Approximate values from a learned model for real and hypothetical materials (not first-principles results):

Formula, Symmetry, Method, Estimated SOC-corrected band gap [eV]
Na4PaPu3S8, No. 166, ML-r2SCAN+rVV10, 0.00
K8LiNpH6Cl8, No. 4, ML-r2SCAN+rVV10, 1.69
Al3V3O8, No. 17, ML-DFT-HSE06, 1.75
Rb2Sr(SeO3)2, C2/m, ML-DFT-r2SCAN, 4.66